Predictions of a model fitted to DFT for possibly hypothetical materials (not simulated directly).

Task: estimate the ML-HSE06 result for triclinic C₁₆H₁₀BrNO₂ (P-1).
Answer: predicted electronic band gap Eg with SOC included 2.94 eV

Q: What does ML-r2SCAN give for Li2PbCaO4 (P4332)?
A: The energy of formation including the spin-orbit interaction is -1.98 eV per atom.

Task: estimate the ML-r2SCAN shifted to the HSE06 gap result for monoclinic HoAgTi₂O₆ (Pm).
Answer: E_onset (direct absorption, α = 10/μm) 4.07 eV

Task: estimate the ML-r2SCAN+rVV10 result for lanthanum (111)/Al-ended aluminum diboride (10−14) (aluminium diboride structure).
Answer: metal–substrate distance 1.94 angstrom